| Formula | Space group | Functional | E$_{f}$ [eV atom⁻¹] |
|---|---|---|---|
| SrTa2Sn2O10 | P21 | ML-DFT (r2SCAN) | -2.67 |
| KAlWSi$_{2}$N$_{5}$ | P3m1 | ML-r2SCAN+rVV10 | -1.07 |
| LaY$_{6}$Sc$_{2}$Se$_{9}$ | R$\bar{3}$m | ML-DFT (r2SCAN) | -2.00 |
| BaRa$_{4}$U$_{3}$O$_{14}$ | Cmce | ML-hybrid DFT (HSE06) | -3.18 |
| InFeCu$_{4}$O$_{7}$ | Cmmm | ML-r2SCANh | -1.11 |
| ZnInSiAs$_{3}$ | I$\bar{4}$2d | ML-r2SCAN+rVV10 | -0.27 |
| Ni8Si2Sb | C2/m | ML-DFT (r2SCAN) | -0.29 |
| GaSi4C4N | R3m | ML-DFT (r2SCAN) | -0.42 |
| Zr$_{5}$P$_{2}$Te$_{4}$ | R$\bar{3}$m | ML-r2SCAN+rVV10 | -1.27 |
| VAg3Au12 | P4/mmm | ML-DFT (r2SCAN) | -0.04 |
| Li4ScB2C19 | P3m1 | ML-r2SCAN+rVV10 | -0.15 |
| Pr$_{3}$NiTe | Cmcm | ML-DFT (r2SCAN) | -0.78 |
| Au2PbSb | P-6m2 | ML-DFT (r2SCAN) | -0.08 |
| ScCu6Ga4 | P-6m2 | ML-DFT (r2SCAN) | -0.20 |
| Ir$_{6}$Cu$_{3}$Zn | Cm | ML-DFT (r2SCAN) | -0.01 |
| SrRhZnMg$_{2}$ | I$\bar{4}$m2 | ML-DFT (r2SCAN) | -0.26 |
| Fe$_{5}$Rh$_{6}$Pd | Immm | ML-DFT (r2SCAN) | -0.17 |
| VRh | P4/mmm | ML-DFT (r2SCAN) | -0.42 |
| Ge$_{2}$Ni$_{5}$Al | I4/mmm | ML-DFT (r2SCAN) | -0.27 |
| C$_{10}$H$_{10}$Ag$_{4}$Pt | P$\bar{1}$ | ML-r2SCAN+rVV10 | 0.07 |
| AcRu$_{2}$Ge$_{2}$ | I4/mmm | ML-DFT (r2SCAN) | -0.70 |
| C$_{14}$H$_{17}$F$_{2}$NO$_{4}$ | P$\bar{1}$ | ML-r2SCAN+rVV10 | -0.39 |
| CuGaGeSi$_{3}$ | I$\bar{4}$2d | ML-r2SCAN+rVV10 | 0.05 |
| Lu$_{2}$GaIn$_{3}$N$_{3}$ | C2/m | ML-DFT (r2SCAN) | -0.86 |
| BaLaTi$_{4}$CuPd$_{3}$O$_{12}$ | P4/mmm | ML-r2SCAN+U | -2.59 |
| Pb$_{2}$ZrO$_{4}$ | Pbca | ML-DFT (r2SCAN) | -2.28 |
| IrZn$_{5}$ | Cmmm | ML-DFT (r2SCAN) | -0.17 |
| ordered MnAl$_{0.25}$Ga$_{0.75}$ | R$\bar{3}$m | ML-DFT (r2SCAN) | -0.22 |
| Y$_{3}$InFe$_{4}$O$_{12}$ | P6$_{3}$/m | ML-r2SCAN+U | -2.59 |
| CsSrPt$_{4}$Zn$_{4}$ | P4/mmm | ML-r2SCAN+rVV10 | -0.52 |
| C$_{9}$Cs$_{10}$BrIrO | P$\bar{1}$ | ML-r2SCAN+rVV10 | -0.32 |
| Cd$_{2}$CaCrB$_{6}$ | C2/c | ML-r2SCAN+rVV10 | -0.21 |